Surrogate-model predictions

Compound & Method & Remark & Ideal work of separation (W$_{sep}$) [J m-2] \\
\hline
Fm-3m NiSi2(111) on C2/m In2Ge2O7(010) & estimated r²SCAN+rVV10 & this method failed a lab check: work of separation & 1.96 \\
AgScO$_{2}$ (11$\bar{2}$0) [R$\bar{3}$m]/NaScO$_{2}$ (10$\bar{1}$1) [R$\bar{3}$m] interface & estimated r²SCAN+rVV10 & - & 1.89 \\
ZrN (100) [Fm$\bar{3}$m]/Cu$_{3}$AsS$_{4}$ (010) [Pmn2$_{1}$] interface & estimated r²SCAN+rVV10 & this method failed a lab check: work of separation & 2.02 \\
Cu$_{3}$Al (100) [Pmmn]/RuO$_{2}$ (100) [P4$_{2}$/mnm] interface & estimated r²SCAN+rVV10 & - & 2.65 \\
HoAs (100) [Fm$\bar{3}$m]/TaBO$_{4}$ (110) [I4$_{1}$/amd] interface & estimated r²SCAN+rVV10 & this method failed a lab check: work of separation & 0.86 \\
Cu (111) [Fm$\bar{3}$m]/NdB$_{6}$ (111) [Pm$\bar{3}$m] interface & estimated r²SCAN+rVV10 & - & 2.17 \\
V$_{3}$Ge (100) [Pm$\bar{3}$n]/TbTe (100) [Fm$\bar{3}$m] interface & estimated r²SCAN+rVV10 & - & 1.72 \\
TiAlN$_{2}$ (001) [P4/mmm] [rock salt (100)]/AlP (110) [F$\bar{4}$3m] interface & estimated r²SCAN+rVV10 & this method failed a lab check: work of separation & 1.13 \\
LaPd$_{3}$ (100) [Pm$\bar{3}$m]/SnO$_{2}$ (110) [P4$_{2}$/mnm] interface & estimated r²SCAN+rVV10 & this method failed a lab check: work of separation & 2.27 \\
TiW (111) [Fd$\bar{3}$m] [bcc (111)]/CoGa (111) [Pm$\bar{3}$m] interface & estimated r²SCAN+rVV10 & - & 5.04 \\
PdCu$_{3}$ (110) [Pm$\bar{3}$m]/ScNbO$_{4}$ (010) [P2/c] interface & estimated r²SCAN+rVV10 & this method failed a lab check: work of separation & 1.08 \\
MnIr (112) [P4/mmm]/La (0001) [P6$_{3}$/mmc] interface & estimated r²SCAN+rVV10 & - & 3.36 \\